Estimates, from a fitted model

Columns: ML-estimated formation energy [eV atom⁻¹]; ML-estimated bulk modulus [GPa]
Pd₅WO₈ | -1.04 153
Sc₈Cs₂Se₁₃ | -1.88 43.9
Y₀.₉Yb₀.₁H₂.₉ | -0.64 75
Ba₂MoO₅ | -2.80 64
TiGeO4 | -2.60 215
NiPb2 | -0.02 71
GaC [Pm-3m] | 0.34 132
SbO | -1.20 37.7
FeTi2Rh | -0.57 181
Si₃Ce | -0.54 93
FeO₃ [I4/mmm] | -0.79 18.4
Ce₃Ca₃C₂O₁₁ | -3.16 101
Si2Cu | 0.00 112
AsF₃ [Pnma] | -2.18 9.6
KPt₃ [Pm-3m] | -0.12 133
Al₂Nd₄O₉ | -3.68 126